Estimated by a model fitted to DFT

{"formula": "monoclinic hafnia", "sg": "P2_1/c, No. 14", "case": "O_{i}-K_{Hf} pair", "xc": "ML-predicted hybrid DFT (HSE06)", "remark": "shallow levels aren't counted", "acceptor ionization energy (0/−1) [eV]": 1.25}
{"formula": "alpha-aluminum oxide", "case": "Fe_{Al}-Be_{Al} pair", "xc": "ML-predicted hybrid DFT (HSE06)", "remark": "shallow levels aren't counted", "(+1/0) charge transition level above the VBM [eV]": 1.04}